V3Pt on AlN(0001) | ML-r2SCAN with HSE06 band edges (remark: this method failed a lab check) | electron barrier: 2.6 eV
Y5Si3–Ge (001) interface | ML-r2SCAN with HSE06 band edges (remark: this method failed a lab check) | electron barrier: 0.3 eV
RuGa–β-Ga2O3 (-201) interface | ML-r2SCAN with HSE06 band edges (remark: this method failed a lab check) | electron barrier: 0.4 eV
Mg–diamond (001) interface | ML-r2SCAN with HSE06 band edges (remark: this method failed a lab check) | electron barrier: 4.5 eV
VPd2 on GaSb(001) | ML-r2SCAN with HSE06 band edges (remark: this method failed a lab check) | electron barrier: 0.4 eV
Ta3B4–GaN (10-10) interface | ML-r2SCAN with HSE06 band edges (remark: this method failed a lab check) | electron barrier: 0.8 eV
OsO2–AlSb (001) interface | ML-r2SCAN with HSE06 band edges (remark: this method failed a lab check) | electron barrier: 1.2 eV
RhGe–β-Ga2O3 (100) interface | ML-r2SCAN with HSE06 band edges (remark: this method failed a lab check) | electron barrier: 0.6 eV
Ti2Ga3–GaSb (001) interface | ML-r2SCAN with HSE06 band edges (remark: this method failed a lab check) | electron barrier: 0.4 eV
Pd2B–ZnS (001) interface | ML-r2SCAN with HSE06 band edges (remark: this method failed a lab check) | electron barrier: 1.5 eV
ScNiGa2–InGaP2 (001) interface | ML-r2SCAN with HSE06 band edges (remark: this method failed a lab check) | electron barrier: 0.6 eV
CrB2 on AlGaN2(000-1) | ML-r2SCAN with HSE06 band edges (remark: this method failed a lab check) | electron barrier: 1.6 eV
ScGa2 on GaN(0001) | ML-r2SCAN with HSE06 band edges (remark: this method failed a lab check) | electron barrier: 0.7 eV
CaBi2–6H-SiC (0001) interface | ML-r2SCAN with HSE06 band edges (remark: this method failed a lab check) | electron barrier: 1.1 eV
RhSi–O-terminated diamond (110) interface | ML-r2SCAN with HSE06 band edges (remark: this method failed a lab check) | electron barrier: 3.4 eV
YSn3 on GaN(000-1) | ML-r2SCAN with HSE06 band edges (remark: this method failed a lab check) | electron barrier: 0.5 eV